Estimated by a model fitted to DFT

Q: What does estimated HSE06 give for Ti on Hf's site next to interstitial Cr in monoclinic HfO2 (space group P21/c)?
A: The association energy for Ti_Hf(0) + Cr_i(+3) → Ti_Hf–Cr_i(+3) is 0.45 eV.

Q: What does estimated r2SCAN give for the +2 state of interstitial Pd atoms in BN (hexagonal)?
A: The kinetic barrier to long-range diffusion is 0.4 eV.

Q: What does ML-estimated HSE06 give for the nearest-neighbour pair of the Sb-on-C substitution and substitutional P on the Si site in 4H-SiC?
A: The neutral binding energy is 0.73 eV.

Q: What does ML-estimated HSE06 give for the Zr_Al substitutional defect immediately neighbouring one Cu atom in an interstitial position in α-Al2O3?
A: The binding energy associated with Zr_Al(+1) + Cu_i(+3) → Zr_Al–Cu_i(+4) is -1.08 eV.

Task: estimate the ML-estimated HSE06 result for the 1NN complex of Nb occupying one Ga site with substitutional Be on the Ga site in wurtzite GaN (remark: shallow levels aren't counted).
Answer: ε(+1/0) − E_V 2.56 eV

Q: What does surrogate HSE06 give for P on the O sublattice paired with substitutional Lu on the Hf site at nearest-neighbour distance in HfZrO4 (space group Pc) (an ordered alloy)?
A: The binding energy of the neutral pair is 2.53 eV.

Q: What does ML-predicted HSE06 give for one Ba atom in place of a host Zr atom directly beside Ni on the Zr sublattice in monoclinic ZrO2 (space group P21/c) (remark: shallow levels aren't counted)?
A: The -1/-2 level, VBM-referenced is 1.84 eV.